Estimates, from a fitted model

For each compound: ML-estimated thermal conductivity κ [W/m·K]; ML-estimated temperature of fusion [K]; ML-estimated Debye temperature Θ_D [K]
Br3KSn: 0.430 570 136
Li2MnO6Tl2: 2.25 1200 333
In0.59Sn0.41Te: 0.58 860 170
MgSnP2: 7.8 1200 346
Ca2O4Ti: 3.25 2100 612
RbCu0.1Sr0.9CO3F: 1.52 1200 319
LiTl0.6Lu0.4F4: 1.79 930 291
LiY0.78Lu0.22F4: 4.45 1100 408
AgGa5S8 [Fd-3m, No. 227]: 2.41 1300 289
BaPt3S9Si2: 2.23 1300 214
F4ORb6 [R-3c, No. 167]: 0.76 950 205
AlHS2: 6.8 860 349
Rb0.8Na0.2InO2: 2.79 1700 359
pyrochlore Eu2Hf2O7: 2.80 2500 436
Lu2Si1.92Tb0.08O7: 5.9 2200 477
PMo2: 15.9 2100 443